C(001) (diamond type)–Nb(110) interface by ML-r2SCAN+rVV10 with HSE06 band edges -> φBn 4.18 eV
calcite-type CaCO₃(10−14)–Ni(111) interface by ML-r2SCAN+rVV10 with HSE06 band edges -> φBn 3.71 eV
HfW on amorphous HfO2 with 2 O/nm² between them by ML-r2SCAN meta-GGA (remark: a learned potential made the glass; this method failed a lab check) -> eWF 3.65 eV
CaTiO₃(001) on top of K₂PtS₂(011), lattice match 2 by ML-r2SCAN+rVV10 with HSE06 band edges -> valence band offset of CaTiO₃ with respect to K₂PtS₂ -2.60 eV
amorphous Ni78Zn22 oxide by ML-r2SCAN+rVV10 (remark: a learned potential made the glass) -> material density 5.68 g/cm³
MgCd2Te3 [R3] by ML-r2SCAN+rVV10 -> modulus of rigidity 12.9 GPa
rhombohedral magnesium zirconium trioxide (MgZrO₃) [R-3], magnesium vacancy hopping, ion charge: 2, path: the easiest by ML-r2SCAN on a learned potential's paths -> E_mig 1.55 eV
monoclinic platinum indium oxide (PtIn₂O₄) [P2/m] by ML-r2SCAN+rVV10 -> predicted electronic band gap 0.00 eV
monoclinic rubidium calcium carbide (Rb₆CaC₈) [Cm] by ML-r2SCAN meta-GGA -> heat of formation 0.11 eV atom⁻¹
interface between ZrLa and amorphous Al₂O₃ by ML-r2SCAN meta-GGA (remark: a learned potential made the glass; this method failed a lab check) -> eWF 3.43 eV
In₀.₈₇₅Ga₀.₁₂₅P/MgSe₀.₉₃₇₅Te₀.₀₆₂₅ interface grown on GaAs(001) by ML-HSE06 with spin–orbit coupling (remark: this method failed a lab check) -> valence band offset of In₀.₈₇₅Ga₀.₁₂₅P with respect to MgSe₀.₉₃₇₅Te₀.₀₆₂₅ 0.97 eV
rhombohedral magnesium manganese vanadium oxide (Mg₇Mn₃V₃O₁₃) [R3] by ML-r2SCAN meta-GGA -> heat of formation -2.55 eV atom⁻¹
Sr2ZnC2 [P-3m1] by ML-r2SCAN meta-GGA -> bulk elastic modulus 44.8 GPa
P2/c LuTaO4(010) on P42/mnm SnO2(101) by ML-r2SCAN+rVV10 with HSE06 band edges -> valence band offset of LuTaO₄ with respect to SnO₂ -0.24 eV
Ti5Co4Ni [P4/mmm] by ML-r2SCAN meta-GGA -> heat of formation -0.38 eV atom⁻¹
hexagonal ZrPt₃Al₂ intermetallic [P6₃/mmc], (0001) facet by ML-r2SCAN meta-GGA -> electron work function 4.39 eV
K₂S₃(110) on top of LuNbO₄(22-1), lattice match 2 by ML-r2SCAN+rVV10 with HSE06 band edges -> valence band offset of K₂S₃ with respect to LuNbO₄ 2.81 eV
hexagonal Ba₃SbFeO₃ [P6₃/mmc] by ML-r2SCAN meta-GGA -> optical dielectric constant calculated with r2SCAN 6.73
amorphous Hf₁₈.₁Si₁₀.₉Al₅.₁O₆₅.₈ by ML-r2SCAN meta-GGA (remark: a learned potential made the glass) -> εs 11.2
M′-fergusonite-type YTaO₄(010)–K(110) interface by ML-r2SCAN+rVV10 with HSE06 band edges -> φBn 0.42 eV
triclinic lithium tin oxide (Li₂Sn₆O₁₃) [P-1] by ML-r2SCAN meta-GGA -> isotopically pure average lattice thermal conductivity at room temperature (r2SCAN, BTE) 5.8 W m⁻¹ K⁻¹
rock salt-type CaO(001)–Pt₃Sn(111) interface by ML-r2SCAN+rVV10 with HSE06 band edges -> φBn 3.01 eV
monoclinic Ga₂Ag₂O₃S [C2], vacancy on the sulfur sublattice by ML-HSE06 hybrid DFT (remark: further charges may be stable) -> E(0/-) - E_VBM 1.85 eV
BaGa2Se2S2 [Cccm], Li on Se's site by ML-HSE06 hybrid DFT (remark: further charges may be stable) -> E(0/-) - E_VBM 2.47 eV
amorphous Hf73Ba27 oxide by ML-r2SCAN meta-GGA (remark: a learned potential made the glass) -> εs 16.6
Ir(001) on MoSi2(001) (molybdenum disilicide structure) by ML-r2SCAN+rVV10 (remark: this method failed a lab check) -> work of separation 5.54 J m-2
Cu(110)/rhombohedral InSe(0001) stack by ML-r2SCAN+rVV10 (remark: this method failed a lab check) -> work of separation 0.85 J m-2
Tm2ZnS4 [Pnma], (110) surface, from the bulk band edges by ML-r2SCAN meta-GGA (remark: 4f levels left out) -> IP 6.73 eV
cubic tellurium (Te) [Im-3m], Zn as a dilute alloying solute by ML-r2SCAN meta-GGA -> enthalpy of dissolution of the solute from its elemental form -0.40 eV
rhombohedral tin yttrium titanium oxide (SnY₄Ti₃O₁₄) [R-3m], (10-14) facet by ML-r2SCAN meta-GGA -> specific surface energy 1.37 J m-2
trigonal Zr₃Tc₂W intermetallic [P-3m1], (0001) facet by ML-r2SCAN meta-GGA -> electron work function 3.49 eV
BaVO4 [I41/a] by ML-r2SCAN+U -> predicted electronic band gap 2.04 eV